Estimated by a model fitted to DFT

Cu2O [Pn-3m], interstitial Al diffusion, cuprite, charge +3 by ML-predicted r2SCAN => migration barrier 0.76 eV